{"compound": "a-Ga63Ge4Te33 (at.%)", "method": "ML-r²SCAN+rVV10", "remark": "a learned potential made the glass", "E_form [eV atom⁻¹]": -0.08}
{"compound": "amorphous Zr82Si14Y4 oxynitride with 10% N", "method": "ML-r²SCAN+rVV10", "remark": "a learned potential made the glass", "E_form [eV atom⁻¹]": -3.35}
{"compound": "a-TeO2–BaO–Nb2O5–SrO (53.3 mol% TeO2, 22.8 mol% BaO, 8.7 mol% Nb2O5, 15.2 mol% SrO)", "method": "ML-r²SCAN+rVV10", "remark": "a learned potential made the glass", "E_form [eV atom⁻¹]": -2.13}
{"compound": "a-Ge7Si9Te50Se34 (at.%)", "method": "ML-r²SCAN+rVV10", "remark": "a learned potential made the glass", "E_form [eV atom⁻¹]": -0.06}
{"compound": "a-La2O3–BaO (69.5 mol% La2O3, 30.5 mol% BaO)", "method": "ML-r²SCAN+rVV10", "remark": "a learned potential made the glass", "E_form [eV atom⁻¹]": -3.51}
{"compound": "amorphous B42Sc26Ti20Ge12 oxide", "method": "ML-r²SCAN+rVV10", "remark": "a learned potential made the glass", "E_form [eV atom⁻¹]": -2.91}
{"compound": "a-Y2O3–Al2O3–HfO2 (41.3 mol% Y2O3, 24 mol% Al2O3, 34.7 mol% HfO2)", "method": "ML-r²SCAN+rVV10", "remark": "a learned potential made the glass", "E_form [eV atom⁻¹]": -3.67}
{"compound": "amorphous In66Sn27Zn7 oxide", "method": "ML-r²SCAN+rVV10", "remark": "a learned potential made the glass", "E_form [eV atom⁻¹]": -1.76}